Surrogate-model predictions

{"formula": "monoclinic CoGe (001)/monoclinic SnNb2O6 (100)", "xc": "ML-estimated r2SCAN+rVV10", "remark": "this method failed a lab check: work of separation", "work of separation [J/m²]": 1.4}
{"formula": "rhombohedral PtCoO2 (01-12)/monoclinic BaBiO3 (10-1)", "xc": "ML-estimated r2SCAN+rVV10", "remark": "this method failed a lab check: work of separation", "work of separation [J/m²]": 1.67}
{"formula": "rhombohedral Y2C (10-14)/tetragonal CaGeN2 (110)", "xc": "ML-estimated r2SCAN+rVV10", "remark": "this method failed a lab check: work of separation", "work of separation [J/m²]": 2.6}
{"formula": "cubic Pt (100)/cubic TbAs (100)", "xc": "ML-estimated r2SCAN+rVV10", "work of separation [J/m²]": 3.22}
{"formula": "cubic SmRh (110)/cubic BaNbO3 (110)", "xc": "ML-estimated r2SCAN+rVV10", "work of separation [J/m²]": 1.98}
{"formula": "cubic ZrW2 (110)/cubic Nb3Pt (110)", "xc": "ML-estimated r2SCAN+rVV10", "work of separation [J/m²]": 6.26}
{"formula": "Pnma Pt3Ge2(100) on P21/m PbTi3O7(101)", "xc": "ML-estimated r2SCAN+rVV10", "remark": "this method failed a lab check: work of separation", "work of separation [J/m²]": 0.83}
{"formula": "tetragonal Zr2Si (001)/rhombohedral Zr3O (0001)", "xc": "ML-estimated r2SCAN+rVV10", "work of separation [J/m²]": 3.59}
{"formula": "cubic LaNi2 (100)/orthorhombic LiC (011)", "xc": "ML-estimated r2SCAN+rVV10", "remark": "this method failed a lab check: work of separation", "work of separation [J/m²]": 1.62}
{"formula": "cubic HfN (100)/rhombohedral PdCoO2 (01-15)", "xc": "ML-estimated r2SCAN+rVV10", "work of separation [J/m²]": 3.16}
{"formula": "Sr(111) on Ni2Si(101) (Co2Si structure)", "xc": "ML-estimated r2SCAN+rVV10", "remark": "this method has passed no lab check, and failed one on pairs that react", "work of separation [J/m²]": 2.29}
{"formula": "cubic ThRh3 (111)/orthorhombic V2B3 (010)", "xc": "ML-estimated r2SCAN+rVV10", "work of separation [J/m²]": 4.33}
{"formula": "tetragonal Pt2Si (101)/trigonal CaZn2As2 (10-11)", "xc": "ML-estimated r2SCAN+rVV10", "remark": "this method failed a lab check: work of separation", "work of separation [J/m²]": 1.42}
{"formula": "P63/mmc Pm(0001) on Fm-3m NdSe(100)", "xc": "ML-estimated r2SCAN+rVV10", "work of separation [J/m²]": 1.47}
{"formula": "hexagonal MoP (10-10)/trigonal Co2AlSi2 (11-20)", "xc": "ML-estimated r2SCAN+rVV10", "work of separation [J/m²]": 2.55}
{"formula": "tetragonal Nb5Ge3 (110)/cubic Ir (110)", "xc": "ML-estimated r2SCAN+rVV10", "work of separation [J/m²]": 5.48}
{"formula": "TiAl(101) on YVO4(100) (zircon structure)", "xc": "ML-estimated r2SCAN+rVV10", "remark": "this method failed a lab check: a work of adhesion's change between two substrates", "work of separation [J/m²]": 1.6}
{"formula": "cubic Mo (110)/cubic LuIr2 (110)", "xc": "ML-estimated r2SCAN+rVV10", "work of separation [J/m²]": 4.8}
{"formula": "rhombohedral CrI3 (0001)/trigonal SrMg2Sb2 (0001)", "xc": "ML-estimated r2SCAN+rVV10", "work of separation [J/m²]": 0.3}
{"formula": "hexagonal LaCu2 (0001)/cubic Li2Se (111)", "xc": "ML-estimated r2SCAN+rVV10", "remark": "this method failed a lab check: work of separation", "work of separation [J/m²]": 0.95}
{"formula": "orthorhombic TiGe2 (001)/cubic RuAl (100)", "xc": "ML-estimated r2SCAN+rVV10", "work of separation [J/m²]": 5.15}
{"formula": "P63/mmc Ru(10-11) on R-3 ScCl3(0001)", "xc": "ML-estimated r2SCAN+rVV10", "remark": "this method failed a lab check: work of separation", "work of separation [J/m²]": 0.4}
{"formula": "Os (0001)/ScB2 (10−11) interface", "xc": "ML-estimated r2SCAN+rVV10", "remark": "this method has passed no lab check, and failed one on pairs that react", "work of separation [J/m²]": 4.05}
{"formula": "Pnma Pd3B(001) on I-4 Cu2ZnSnSe4(100)", "xc": "ML-estimated r2SCAN+rVV10", "remark": "this method failed a lab check: work of separation", "work of separation [J/m²]": 1.59}
{"formula": "cubic CoSi2 (111)/cubic Cs2GeF6 (111)", "xc": "ML-estimated r2SCAN+rVV10", "remark": "this method failed a lab check: work of separation", "work of separation [J/m²]": 0.39}
{"formula": "tetragonal TaMoN (001)/cubic YZn (110)", "xc": "ML-estimated r2SCAN+rVV10", "work of separation [J/m²]": 2.17}
{"formula": "Ir(111) on MgSiN2(100) (β-NaFeO2 structure)", "xc": "ML-estimated r2SCAN+rVV10", "remark": "this method failed its lab check", "work of separation [J/m²]": 2.51}
{"formula": "Ga(010) on Hf-ended HfB2(0001) (aluminium diboride structure)", "xc": "ML-estimated r2SCAN+rVV10", "remark": "this method has passed no lab check, and failed one on pairs that react", "work of separation [J/m²]": 3.68}
{"formula": "orthorhombic YAlO3 (110)/trigonal PbSb2O6 (11-20)", "xc": "ML-estimated r2SCAN+rVV10", "work of separation [J/m²]": 2.58}
{"formula": "hexagonal NbN (10-10)/orthorhombic CoGe2 (110)", "xc": "ML-estimated r2SCAN+rVV10", "work of separation [J/m²]": 2.09}
{"formula": "cubic HfN (100)/tetragonal HfSiO4 (110)", "xc": "ML-estimated r2SCAN+rVV10", "remark": "this method failed a lab check: work of separation", "work of separation [J/m²]": 1.31}
{"formula": "R-3m Bi(01-12) on Fddd TiSi2(111)", "xc": "ML-estimated r2SCAN+rVV10", "work of separation [J/m²]": 0.96}